Approximate values: calculated results with some random noise added.

Based on approximate r2SCAN, the association energy ((Mn_Ga-V_Ga)⁰ formed from Mn_Ga⁰ + V_Ga⁰, positive = bound) for the Mn_Ga–V_Ga pair in wurtzite GaN is estimated at about 1.2 eV.
The approximate r2SCAN functional places the association energy ((Al_Zr-Ga_Zr)⁰ formed from Al_Zr⁰ + Ga_Zr⁰, positive = bound) for the Al_Zr–Ga_Zr pair in monoclinic ZrO₂ (P2₁/c) at about 1.2 eV.
With approximate HSE06, the association energy ((Al_Si-V_O)¹⁻ formed from Al_Si¹⁻ + V_O⁰, positive = bound) for the Al_Si–V_O pair in sinoite (Si₂N₂O) is about 0.4 eV.
Checked the approximate r2SCAN association energy ((Ge_Al-Hᵢ)¹⁻ formed from Ge_Al⁰ + Hᵢ¹⁻, positive = bound) for Ge on Al's site next to interstitial H in α-Al2O3 (R-3c) and got about 1.7 eV.
Applied to N on Se's site next to a vacancy of Se in zinc-blende ZnSe (F-43m), approximate r2SCAN gives the association energy ((N_Se-V_Se)¹⁺ formed from N_Se¹⁻ + V_Se²⁺, positive = bound) as 0.30 eV.
The value we adopt for the approximate HSE06 association energy (E_F = E_v + E_g/2, positive = bound) of the S_P–Se_P pair in zinc-blende InP (F4̄3m) is -0.9 eV.
Going by approximate r2SCAN, the association energy ((C_O-Mg_Zr)²⁻ formed from C_O⁰ + Mg_Zr²⁻, positive = bound) for the C_O–Mg_Zr pair in monoclinic ZrO₂ should be 0.35 eV.
Density functional theory with approximate HSE06 puts the association energy (p-type limit, E_F = E_v, positive = bound) for the B_C–Ge_Si pair in 4H-SiC at about 0.25 eV.
In approximate r2SCAN, the association energy ((B_Al-Li_Al)¹⁻ formed from B_Al⁰ + Li_Al¹⁻, positive = bound) associated with the B_Al–Li_Al pair in wurtzite AlN (P6₃mc) is 0.6 eV.
Method: approximate PBE0; property: association energy ((Ti_Hf-Oᵢ)³⁻ formed from Ti_Hf¹⁻ + Oᵢ²⁻, positive = bound); structure: the Ti_Hf–Oᵢ pair in monoclinic HfO₂; value: about 0.01 eV.
